{"formula": "Ti2Rh3Ir3 intermetallic", "sg": "Pmmm", "xc": "ML-DFT (r2SCAN)", "Drude plasma frequency [eV]": 5.65}
{"formula": "MgAuIn2", "sg": "P-3m1", "xc": "ML-DFT (r2SCAN)", "heat of formation [eV atom⁻¹]": -0.29}
{"formula": "Mg3Bi2", "sg": "R-3", "xc": "ML-DFT (r2SCAN)", "electronic dielectric constant": 14.3}
{"formula": "amorphous Si12Ge6Te53Sb29", "xc": "ML-r2SCAN with HSE06's shift", "remark": "a learned potential made the glass; this method failed a lab check", "predicted Tauc gap [eV]": 0.79}
{"formula": "amorphous La0.6Si0.4O1.03N0.44 gate dielectric on single-layer MoS2", "xc": "ML-r2SCAN with hybrid band edges", "remark": "a learned potential made the glass; this method failed a lab check", "conduction band offset (CBO, La0.6Si0.4O1.03N0.44 relative to MoS2) [eV]": 2.95}
{"formula": "amorphous Si82Y18 oxynitride with 31% N", "xc": "ML-DFT (r2SCAN)", "remark": "a learned potential made the glass", "static relative permittivity εr": 7.8}
{"formula": "amorphous Ga0.8Zr0.2O1.37N0.15 gate dielectric on GaN", "xc": "ML-r2SCAN with hybrid band edges", "remark": "a learned potential made the glass; this method failed a lab check", "conduction band offset (CBO, Ga0.8Zr0.2O1.37N0.15 relative to GaN) [eV]": 0.66}
{"formula": "Ca2ZrPd9", "sg": "P4/mmm", "xc": "ML-DFT (r2SCAN)", "compression modulus [GPa]": 128}